Machine-learning estimates for materials that may not exist:

[ML-r2SCAN+rVV10 shifted to the HSE06 gap] Ga7Sr2KSe4S9 [P-1, triclinic]: onset of direct absorption at 1 per μm = 3.54 eV
[ML-r²SCAN] MoCsS2F3 [Imma, orthorhombic]: predicted gap slope with log volume = 0.56 eV